We used a machine-learned model to estimate what the named method would give for every value below; these are not calculations or measurements. Some random noise has been added.

Our ML-estimated r2SCAN+rVV10 estimate of the film-substrate work of separation (including relaxation, with the impurity remaining on the surface where it is more stable) for Os(0001) on Pt-ended delafossite-type PtCoO2(0001) with 8.3e14 P atoms per square centimetre trapped beneath the film (remark: this method has passed no lab check, and failed one on pairs that react) is 3.97 J/m².
The predicted work of separation for a film of Sn(100) on W2C(111) (ζ-Fe2N structure) with 7.1e14 S atoms per square centimetre at the interface (remark: not checked against measurements), using ML-estimated r2SCAN, is 0.6 J/m².
The ML-estimated HSE06 functional places the complex binding energy (sum of the two neutral formation energies minus that of the neutral pair) for the H interstitial immediately neighbouring Fe occupying one Ge site in SiGe at 2.2 eV.
As for the CuAu(101)-on-ZnF2(110) (rutile structure) interface carrying Zr at 0.70 monolayer coverage (remark: this method failed a lab check: a work of adhesion's change between two substrates), the impurity-modified work of separation with ML-estimated r2SCAN+rVV10 comes out at about 2.3 J/m².
The neutral-pair binding energy (positive when the pair is more stable than its separate neutral parts) obtained with ML-estimated HSE06 for a complex of substitutional In on the Si site and Ba on the Si sublattice at nearest-neighbour separation in Si (Fd-3m) is 0.7 eV.
The defect-defect binding energy that ML-estimated HSE06 assigns to Pd on the Mo sublattice paired with a single Se atom replacing S at nearest-neighbour distance in monolayer MoS2 (remark: all defects neutral) is 0.3 eV.
Based on ML-estimated HSE06, the binding energy (separated minus paired, all defects neutral) for one S atom in place of a host Ge atom in the first coordination shell of the Mg_Si substitutional defect in SiGe, ordered as zinc blende (the real alloy is random) is estimated at 3.1 eV.
As for the As_Ge substitutional defect immediately neighbouring a single Cd atom replacing Ge in SiGe, the pair binding strength (energy by which the neutral pair lies below its separate neutral constituents) with ML-estimated HSE06 comes out at about 1.55 eV.
Note that the ML-estimated r2SCAN energy of segregation (dopant at the optimal interface site minus dopant in the semiconductor) for the As_Si substitutional defect placed at the Sc5Si3 (Mn5Si3 type)-on-Si(111) interface (remark: an idealized interface) is about -1.67 eV.
Note on an extra O atom between lattice sites at the Ru/Ge(110) interface (remark: an idealized interface): segregation energy (minimum dopant energy over interface sites minus its energy within the semiconductor) with ML-estimated r2SCAN is -0.62 eV.
Method: ML-estimated HSE06; property: pair binding energy; structure: rutile TiO2 with the N interstitial sitting right next to Se at a site normally held by O (remark: all defects neutral); value: 1.7 eV.
The entry for an interstitial Zn atom at the interface between VCoSi and Si(111) (remark: an idealized interface) records the ML-estimated r2SCAN bulk-to-interface transfer energy (dopant energy at the best interface site minus that in the semiconductor) as -1.6 eV.
System: interstitial Al sitting between the TiSi2 film and the SiGe(110) surface (remark: an idealized interface); functional: ML-estimated r2SCAN; interfacial segregation energy: -2.5 eV.
For the relaxed work of separation of the Cu(111)-on-Zr-ended aluminium diboride-type ZrB2(0001) interface carrying N impurities at 1.2e15 cm⁻² (remark: this method has passed no lab check, and failed one on pairs that react), ML-estimated r2SCAN+rVV10 yields 2.5 J/m2.
Method: ML-estimated HSE06; property: pairing energy (isolated neutral defects minus neutral pair, positive if bound); structure: the 1NN complex of an adsorbed Ta atom with P on the W sublattice in monolayer WSe2; value: 3.8 eV.
